Estimated by a model fitted to DFT

the kagome CoSn (20-21)/CsCl-type TbZn (100) interface was studied in ML-estimated r2SCAN+rVV10, where its W_sep equals 2.91 J/m2.

Fm-3m Co2MnSi(111) on P21/m PbTi3O7(001) was studied in ML-estimated r2SCAN+rVV10 (remark: this method failed a lab check: work of separation), where its W_sep equals 2.26 J/m2.

the α-MoB (001)/cubic ZnFe2O4 (100) interface was studied in ML-estimated r2SCAN+rVV10 (remark: this method failed a lab check: work of separation), where its W_sep equals 2.35 J/m2.

Within ML-estimated r2SCAN+rVV10, the fcc Rh (110)/hexagonal Ru7B3 (11-20) interface is found to have a W_sep of 5.02 J/m2.

Within ML-estimated r2SCAN+rVV10, the cubic YbHg (110)/L12 ThRh3 (111) interface is found to have a W_sep of 2.75 J/m2.

the orthorhombic Ag3Sn (001)/tetragonal W2B (101) interface was studied in ML-estimated r2SCAN+rVV10, where its W_sep equals 2.67 J/m2.

Within ML-estimated r2SCAN+rVV10, the hexagonal PdTe (10-10)/rhombohedral CdCN2 (01-12) interface (remark: this method failed a lab check: work of separation) is found to have a W_sep of 0.34 J/m2.

the cubic DyH2 (111)/fcc Co (111) interface was studied in ML-estimated r2SCAN+rVV10, where its W_sep equals 2.48 J/m2.